Predictions of a model fitted to DFT:

Calculations on Si₀.₉₂Sr₀.₀₈OxNy glass (N/(N+O) = 0.48) with ML-r2SCAN with HSE06's shift (remark: a learned potential made the glass; this method failed a lab check) yield an estimated Tauc gap of 5.09 eV.